formula & space group & case & functional & remark & result \\
\hline
La2Rh2Zn & Pm, monoclinic & - & ML-r2SCAN & - & Drude plasma energy ħΩ_p 2.86 eV \\
KNiO2 & C2/m & (10-1) surface & ML-r2SCAN & - & ionization energy 3.72 eV \\
BaSnSb2S6 & P63/mmc, hexagonal & tin vacancy migration, ion charge: 2, path: the easiest & ML-r2SCAN on a learned potential's paths & - & activation barrier for hopping 1.19 eV \\
a-SiO2/a-HfO2 interface with Tb–Be oxide interlayer (cation ratio 75:25) & - & - & ML-r2SCAN & a learned potential made the glass; this method failed a lab check; the HfO2 is largely crystalline & threshold voltage shift -0.330 V \\
Ni(111)/pseudobrookite-structured Ta3N5(011) & - & - & ML-r2SCAN+rVV10 & this method failed a lab check & work of interfacial separation per unit area 2.05 J/m² \\
AlxGa1−xAs (x = 0.4375)/GaAs heterostructure, coherently strained to (001)-oriented In0.3125Ga0.6875As & - & - & ML-HSE06+SOC & this method failed a lab check & conduction band offset (GaAs relative to Al0.4375Ga0.5625As) -0.41 eV \\
YCuMo2O8 & P-1 & - & ML-r2SCAN & without LO-TO splitting & highest optical phonon frequency at Γ 902 cm⁻¹ \\
amorphous Ga–Zn–O–N (34.5 at.% Ga, 10.9 at.% Zn, 38.2 at.% O and 16.4 at.% N) & - & - & ML-HSE06 & a learned potential made the glass & estimated band gap including tail states 3.07 eV \\